Values estimated by a neural network for real and hypothetical materials.

Q: What does ML-r2SCAN+rVV10 give for Ag(001) on top of Zr-terminated CaZrO3(010) (remark: this method failed a lab check)?
A: The work of separation is 0.95 J m-2.

Task: estimate the ML-r2SCAN+rVV10 result for Sn(100) on top of ScPO4(100) (remark: this method failed a lab check).
Answer: work of separation 0.41 J m-2

Task: estimate the ML-r2SCAN+rVV10 result for Ni(001) on top of NbC(001) (remark: this method failed a lab check).
Answer: work of separation 3.45 J m-2

Q: What does ML-r2SCAN+rVV10 give for Ga(010) on top of Hf-terminated HfB2(0001) (remark: this method failed a lab check)?
A: The work of separation is 3.58 J m-2.

Task: estimate the ML-r2SCAN+rVV10 result for Ce(001) on top of Pd2Si(10−11) (remark: this method failed a lab check).
Answer: work of separation 2.98 J m-2

Task: estimate the ML-r2SCAN+rVV10 result for Fe(110) on top of Nb-terminated NbB2(0001) (remark: this method failed a lab check).
Answer: work of separation 5.21 J m-2

Task: estimate the ML-r2SCAN+rVV10 result for AgMg(110) on top of InTaO4(−111) (remark: this method failed a lab check).
Answer: work of separation 1.52 J m-2

Q: What does ML-r2SCAN+rVV10 give for Hf(0001) on Nb-ended Nb2AlC(0001) (211 MAX structure) (remark: this method failed a lab check)?
A: The work of separation is 4.47 J m-2.

Task: estimate the ML-r2SCAN+rVV10 result for Cd(0001) on top of Pt-terminated PtCoO2(0001) (remark: this method failed a lab check).
Answer: work of separation 3.61 J m-2

Task: estimate the ML-r2SCAN+rVV10 result for Ca(001) on TaN-ended TaN(10−11) (tungsten carbide structure) (remark: this method failed a lab check).
Answer: work of separation 2.00 J m-2

Q: What does ML-r2SCAN+rVV10 give for AgMg(110) on top of NaF(110) (remark: this method failed a lab check)?
A: The work of separation is 0.74 J m-2.

Q: What does ML-r2SCAN+rVV10 give for Pb(111) on top of NbC(110) (remark: this method failed a lab check)?
A: The work of separation is 2.06 J m-2.